crystal; symmetry; method; remark; result
MoP3; Pmma; ML-r2SCAN meta-GGA; -; maximum atomic magnetic moment μ_max 0.384 Bohr magnetons
monoclinic Ni9Zn11NbCa3; P2/m; ML-r2SCAN meta-GGA; -; reflectance at 633 nm 61.5 %
Ca6CuAg2; C2/m; ML-r2SCAN meta-GGA; -; maximum plasma frequency 3.76 eV
tetragonal Pt3Ni4Mo; I4/mmm; ML-r2SCAN meta-GGA; -; density of states at the Fermi energy including spin-orbit interaction 0.90 per eV per atom
monoclinic Zn5Si2Cl8F2; P2_1/c; ML-r2SCAN shifted to the HSE06 gap; -; estimated absorption onset relative to the band gap 0.281 eV
amorphous Si85P9Mo6 oxide; -; ML-r2SCAN+rVV10; a learned potential made the glass; mean bond length 1.645 Å
SrAu2Hg; Pmma; ML-r2SCAN meta-GGA; -; optical absorption per unit volume of a small spherical particle in water between 400 and 700 nm 25.2 μm²/μm³
hexagonal Mn5Ge3(0001) on trigonal BaMg2As2(0001); -; ML-r2SCAN+rVV10; -; interface dipole (ID) 0.53 eV